Values estimated by a neural network (not first-principles results)

Formula & Space group & System & Method & Remark & Result \\
\hline
BaLi2O2 (barium lithium oxide) & I4_1/amd, #141 & - & ML-r2SCAN shifted to the HSE06 gap & - & absorption threshold for vertical transitions at α = 10 μm⁻¹ 5.35 eV \\
MnWCGa & P-3m1, #164 & - & ML-DFT-r2SCAN & - & reflectivity for light of wavelength 450 nm 48.5 % \\
Y2IrCuC (yttrium iridium copper carbide) & P4/mmm, #123 & - & ML-DFT-r2SCAN & - & transverse acoustic velocity 2.83 km/s \\
amorphous Ga46As29W25 oxide & - & - & ML-r2SCAN with HSE06's shift & a learned potential made the glass; this method failed a lab check & index of refraction (n) for 633 nm light 1.791 \\
Rb10Ni7Al12O36 (rubidium nickel aluminum oxide) & C2, #5 & - & ML-DFT-r2SCAN & - & E(lowest non-FM order) − E(FM) -2 meV per magnetic atom \\
BaHf7ZrIn7Ag16 & Fm-3m & - & ML-DFT-r2SCAN & - & Im ε_inter at ħω = 1.25 eV 28.3 \\
Ra4GeBi2O3 & P-1 & N on O's site & ML-DFT-HSE06 & further charges may be stable & charge-state transition level (0/-) under the CBM 0.86 eV \\
Sn2GeS3 & Cc, #9 & - & ML-DFT-r2SCAN & - & electron Fröhlich coupling constant 0.68 \\
GaSb/In0.625Ga0.375As0.5Sb0.5 on In0.3125Al0.6875P(001) & - & - & ML-HSE06 + SOC & - & estimated band gap Eg of the first layer 0.451 eV \\
CuAgBiSeCl3 & C222 & - & ML-r2SCAN shifted to the HSE06 gap + SOC & - & refractive index n in the crystallographic c direction at λ = 589 nm 3.03 \\
Sc6TeSe2S3 & C2/m, #12 & - & ML-DFT-r2SCAN & - & density ρ 4.50 g/cm³ \\
La3CCl5 & P-1, #2 & - & ML-r2SCAN+rVV10 & - & AU 1.22 \\